{"formula": "Sb2Tl3Sn", "sg": "P3m1", "xc": "ML-r²SCAN", "elastic shear modulus [GPa]": 10.0}
{"formula": "Sn4Cu3I", "sg": "R-3m", "xc": "ML-r2SCAN+rVV10", "elastic shear modulus [GPa]": 17.1}
{"formula": "Mo3N2", "sg": "C2/m", "xc": "ML-r²SCAN", "elastic shear modulus [GPa]": 163}
{"formula": "Ba4Ta3AsP3RuO24", "sg": "Cmm2", "xc": "ML-r2SCAN+U", "elastic shear modulus [GPa]": 45.0}